C11H11Tl2ClO7Se2 (P-1); ML-r²SCAN+rVV10; estimated band gap 3.0 eV
In3Li3As2C4(110) surface (I-42d); ML-r²SCAN+rVV10; γ_surf 0.8 J m⁻²
aluminum tantalate (AlTaO4) (I4_1md), (100)-oriented surface, from the bulk band edges; ML-DFT-r2SCAN; VBM depth below vacuum 7.9 eV
RhKF4 (C2/c), at T = 300 K; ML-DFT-r2SCAN; isotopically pure lattice thermal conductivity 1.8 W/(m K)
La3Mg3Zn6Ge4Pd2 (P-3m1); ML-DFT-r2SCAN; ωp 3.1 eV
GaAsSe (Pbam); ML-DFT-r2SCAN; average linear thermal expansion coefficient at 300 K 12 ppm/°C
C2/c ZrMo2O8(20-1)/F-43m SiC(110) junction; ML-r²SCAN+rVV10 with HSE06 band edges; valence band discontinuity ΔEv (positive if higher in ZrMo2O8) -2.2 eV
MoHo6N6F6 (R-3); ML-DFT-r2SCAN (remark: 4f levels left out); estimated band gap 1.7 eV
amorphous Sb12Si6Te65S17; an ML model of a learned potential; density (d) 5.2 g/cm³
IS2 (P3m1); ML-r²SCAN+D4; elastic shear modulus 7 GPa
AlLa2Se5(010) surface (Cm), from the bulk band edges; ML-DFT-HSE06; VBM depth below vacuum 5.3 eV
a-Zn<sub>0.86</sub>La<sub>0.14</sub>O<sub>1.07</sub>; ML-DFT-r2SCAN (remark: a learned potential made the glass); total dielectric constant (electronic + ionic) 15
CrCuO3 (C2/m); ML-DFT-r2SCAN; κL (avg., isotopically pure, 300 K, r2SCAN-BTE) 13 W/(m K)
MoAlMgCeO6 (Pnma); ML-r²SCAN+U (remark: without LO-TO splitting); highest-frequency Γ mode without LO–TO splitting 791 cm-1
In2Y3Ba3Sb8 (Im-3m); ML-r²SCAN+rVV10; ωp 2.6 eV
Pd9CrNb2 (P4/mmm); ML-DFT-r2SCAN; estimated band gap 0.0 eV
film of Pm-3m ScAl3(100) on Pm-3m BaZrO3(100), lattice match 2; ML-r²SCAN+rVV10 with HSE06 band edges (remark: this method failed a lab check); Ec − EF at the interface 0.6 eV
In4AsSb3 (P-43m), As and In on each other's sites, charge: 0; ML-r²SCAN+rVV10; formation energy of a close antisite pair 2.4 eV
a-Sr16.5Te15.3Al8.5O59.8; an ML model of a learned potential; density (d) 4.3 g/cm³
MnCo3O8 (R-3m); ML-DFT-HSE06; electronic dielectric constant 7.4
C9H13Br2CoOS2 (P-1); ML-r²SCAN+rVV10; E_f -0.2 eV/atom
RhPd2Ni6 (C2/m); ML-DFT-r2SCAN; ωp 5.4 eV
GaSc2V3O12 (P-1), (01-1) surface; ML-DFT-r2SCAN; VBM depth below vacuum 7.7 eV
Bi3Cu2Ta6O5(011) surface (P2_1/c); ML-r²SCAN+rVV10; γ_surf 1.0 J m⁻²
MgSiSbP (I212121); ML-optB88-vdW; E_f -0.2 eV/atom
K3Sc3H4C8O9 (P2_1/c); ML-r²SCAN+rVV10; effective mass of holes 7 m_e
V2Te8Mo3 (P2/m); ML-GW (G0W0 from HSE06); estimated band gap 0.6 eV
chromium tantalate (CrTaO4) (P2/c); ML-r²SCAN+U; average linear thermal expansion coefficient at 300 K 4 ppm/°C
Zr2Pd in contact with AlN(10-10); ML-r²SCAN with HSE06 band edges (remark: this method failed a lab check); Ec − EF at the interface 2.5 eV
LiCoTe (P4/nmm); ML-r²SCAN, from the Fermi surface; average unscreened plasma frequency 1.8 eV
MgNpO4 (I41/a), at 300 K; ML-DFT-r2SCAN; isotopically pure lattice thermal conductivity 4 W/(m K)
amorphous Ge29Sb15Si8Se48; ML-r²SCAN+D3 (remark: a learned potential made the glass); ΔEf -0.1 eV/atom